Estimated by a model fitted to DFT

4H-SiC (P63mc), Fe interstitial and the Sb-on-C substitution on neighbouring sites by ML-HSE06 => neutral complex dissociation energy 0.25 eV
w-AlN, Fe substituting for Al adjacent to one Ga atom in place of a host N atom by ML-HSE06 => binding energy (positive if they attract) (Fe_Al(0) + Ga_N(+3) → Fe_Al–Ga_N(+3)) 1.84 eV
c-Si, interstitial Ni atom with the N_i defect as its nearest neighbour by ML-predicted HSE06 (remark: shallow levels aren't counted) => ε(+1/0) − E_V 0.5 eV
monoclinic ZrO2, Mg on Zr's site next to interstitial Mn by ML-estimated HSE06 => energy released by the reaction Mg_Zr(0) + Mn_i(+3) → Mg_Zr–Mn_i(+3) 1.62 eV
polar orthorhombic HfO2, vacant O site paired with the Be-on-Hf substitution at nearest-neighbour distance by surrogate HSE06 (remark: shallow levels aren't counted) => thermodynamic +2/0 level above the valence band 1.23 eV
wurtzite GaN, +3 state of Zr on interstitial sites by surrogate HSE06 => diffusion barrier 1.71 eV
theta-Al2O3, Ca on Al's site next to La on Al's site by ML-HSE06 (remark: shallow levels aren't counted) => E(0/-1) − E_VBM 1.23 eV
BN (F-43m), complex of a P_B substitution and Zr substituting for B by ML-estimated HSE06 => binding energy (positive if they attract) (between neutral defects) 1.46 eV